Estimated by a model fitted to DFT

CuAu-I ordered In0.5Ga0.5As [P-4m2], P-La pair (PGa–LaIn), compositionally ordered alloy; ML-predicted hybrid DFT (HSE06); binding energy (positive if they attract) (between neutral defects): 0.24 eV
wurtzite gallium mononitride [P63mc], Mo-As pair (MoGa–AsN); ML-hybrid DFT (HSE06); binding energy (positive if they attract) (As_N(0) + Mo_Ga(+1) → As_N–Mo_Ga(+1)): 0.53 eV
tetragonal zirconium(IV) oxide [P42/nmc], Pt_i migration, neutral charge state; ML-predicted DFT (r2SCAN); migration barrier: 1.52 eV
A-type lanthanum sesquioxide, H-Ti pair (H_i–Ti_La); estimated hybrid DFT (HSE06) (remark: shallow levels aren't counted); transition level above valence band (-1/-2): 4.69 eV
beta-Ga2O3 [C2/m], Ca on Ga's site next to Mo on Ga's site; surrogate hybrid DFT (HSE06) (remark: shallow levels aren't counted); transition level above valence band (+2/+1): 1.76 eV
boron nitride (BN) [F-43m], vacancy-Ge pair (VB–GeB); surrogate hybrid DFT (HSE06) (remark: shallow levels aren't counted); transition level above valence band (0/-1): 2.3 eV
zircon-type hafnium(IV) silicate, Se-F pair (SeO–FO); surrogate hybrid DFT (HSE06) (remark: shallow levels aren't counted); transition level above valence band (+2/+1): 1.23 eV
diamond-cubic germanium [Fd-3m], Ti_i migration, neutral charge state; surrogate DFT (r2SCAN); migration barrier: 1.42 eV